Surrogate-model predictions

| compound | symmetry | case | method | remark | result |
|---|---|---|---|---|---|
| β-Ga2O3 | C2/m | potassium-vacancy pair (K(i)–Vac(O)) | ML-estimated HSE06 hybrid DFT | shallow levels aren't counted | charge-state transition level (+/3+) referenced to the VBM 2.4 eV |
| ZrO2 | P21/c | zirconium-vacancy-assisted migration of zirconium-site iron, monoclinic, neutral charge state | surrogate r2SCAN meta-GGA | - | migration barrier 2.99 eV |
| alpha-quartz SiO2 | - | magnesium-lutetium pair (Mg(Si)–Lu(Si)) | surrogate HSE06 hybrid DFT | - | E_b ((Lu(Si)–Mg(Si)) (q = -1) from Lu(Si) (q = -1) + Mg(Si) (q = 0), positive means attraction) 2.32 eV |
| monoclinic HfO2 | P21/c | beryllium-molybdenum pair (Be(i)–Mo(Hf)) | ML-estimated HSE06 hybrid DFT | - | E_b ((Mo(Hf)–Be(i)) (q = +3) from Mo(Hf) (q = +1) + Be(i) (q = +2), positive means attraction) -0.33 eV |
| alpha-Al2O3 | R-3c | sodium-boron pair (Na(Al)–B(Al)) | estimated HSE06 hybrid DFT | - | E_b ((B(Al)–Na(Al)) (q = 0) from B(Al) (q = 0) + Na(Al) (q = 0), positive means attraction) 1.36 eV |
| zinc-blende GaAs | - | manganese-titanium pair (Mn(i)–Ti(Ga)) | estimated HSE06 hybrid DFT | - | E_b (neutral pair from neutral constituents, positive means attraction) 0.47 eV |
| wurtzite GaN | - | oxygen-arsenic pair (O(i)–As(N)) | surrogate HSE06 hybrid DFT | - | E_b ((As(N)–O(i)) (q = -2) from As(N) (q = 0) + O(i) (q = -2), positive means attraction) 0.2 eV |
| 4H-SiC | - | vanadium interstitial defect adjacent to a scandium substitutional on silicon | estimated HSE06 hybrid DFT | shallow levels aren't counted | charge-state transition level (+/2+) referenced to the VBM 1.04 eV |